ZrIrGa (P-1); ML-r2SCAN meta-GGA; resistivity–mean free path product (ρλ) 22.9 ×10⁻¹⁶ Ω m²
HfS2(0001)/SrMg2N2(0001), fit 2; ML-r2SCAN+rVV10; shortest nearest-neighbour distance across the interface 2.69 Å
MnFeIn2O6 (R3m); ML-r2SCAN+U; gap to the next-higher conduction band in the same spin channel 0.38 eV
Gd3AlO6 (Cmc21), (011) surface; ML-r2SCAN meta-GGA; predicted E_gap at the surface 3.31 eV
Sr3SeBr8 (I4/mmm); ML-HSE06 hybrid DFT; predicted smallest same-k valence-to-conduction gap with SOC 3.02 eV
FrNiCl3 (P63/mmc); ML-r2SCAN+U+rVV10 shifted to the HSE06 gap; predicted absorption onset energy minus bandgap 0.126 eV
Mg3Nb6H11 (P-3m1); ML-r2SCAN meta-GGA; phonon band center 684 cm-1
YAuO3 (R-3c); ML-r2SCAN meta-GGA; predicted logarithmic volume derivative of the minimum direct bandgap -1.74 eV
CoGa16Nb15O56 (R-3m); ML-r2SCAN meta-GGA; mass density 5.86 g/cm3
ordered Cs0.5Li0.5BeAs (P-3m1); ML-r2SCAN shifted to the HSE06 gap; birefringence at 589 nm 0.36
ordered Al1.5Ga1.5FeRh2 (P-31m); ML-r2SCAN meta-GGA; E_coh with spin-orbit coupling 4.75 eV per atom
Cr2HfAl (P4/mmm); ML-r2SCAN meta-GGA; predicted fundamental gap including spin–orbit effects 0.00 eV